ML-r2SCAN+rVV10 predicts that monoclinic K₂Pa₂NpTe₆ (space group C2/m) has a DFT+SOC formation energy of -1.19 eV atom⁻¹.

ML-r2SCAN+rVV10 gives BiAgTeSe (space group Cmm2) a DFT+SOC formation energy of -0.15 eV atom⁻¹.

ML-r2SCAN+rVV10 predicts that PbCoI2Br2 (space group C2/m) has a DFT+SOC formation energy of -0.58 eV atom⁻¹.

ML-r2SCAN+rVV10 predicts that hexagonal bismuth tellurochloride (BiTeCl) (space group P6₃mc) has a DFT+SOC formation energy of -0.64 eV atom⁻¹.

ML-r2SCAN gives tetragonal TbCu₂Ga₂ (space group P4/nmm) a DFT+SOC formation energy of -0.49 eV atom⁻¹.

ML-r2SCAN predicts that tetragonal Sc₆AsGe₃Se₂ (space group I4₁/acd) has a DFT+SOC formation energy of -1.37 eV atom⁻¹.

ML-r2SCAN predicts that rhombohedral thallium hexafluoroantimonate (TlSbF₆) (space group R3̄) has a DFT+SOC formation energy of -2.45 eV atom⁻¹.

ML-r2SCAN predicts that trigonal AlBiPtAu₅ (space group P3) has a DFT+SOC formation energy of -0.13 eV atom⁻¹.